Rough figures, taken from calculations and perturbed at random

Crystal & Case & Method & Result \\
\hline
β-SiC & B replacing a Si atom & approximate HSE06 & E_C − ε(0/-1) 1.96 eV \\
diamond & C vacancy & approximate HSE06 & depth of the -1/-2 level below the CBM 0.69 eV \\